Machine-learning estimates, not calculations

1. La2O3 [No. 164], migration of the Ga interstitial, hexagonal, charge state -1: ML-estimated r2SCAN meta-GGA migration barrier 0.8 eV